# Neural-network predictions for real and hypothetical materials (not simulated directly)

Within ML-r2SCAN+U, VCa3O4 (Cmmm) is found to have a density of 3.9 g/cc. Within ML-r2SCAN+rVV10, TeBr2 (P2/m) is found to have a density of 4.7 g/cc.